1. PuZrTl4Ag4S8 (P-1): ML-r2SCAN+rVV10 predicted band gap 0.5 eV
2. SrSnO3/NaSbO3 heterojunction, (001) orientation, at the in-plane lattice constant of Ca0.5Pb0.5HfO3: an ML model of a dielectric-dependent hybrid+SOC (remark: this method failed a lab check) hole barrier from the first layer into the second -0.1 eV